Q: What does ML-r²SCAN give for AsKS2 in P2_1/c, #14?
A: The Young's modulus E is 20.2 GPa.

Task: estimate the ML-r2SCAN+D4 result for IO3SbTe in Pnma, #62.
Answer: Young's modulus E 31.6 GPa

Task: estimate the ML-r²SCAN result for Mg2Sb8TiYZr4 in C2/m, #12.
Answer: Young's modulus E 113 GPa

Task: estimate the ML-r²SCAN result for Tl3YZn in I4mm, #107.
Answer: Young's modulus E 44.2 GPa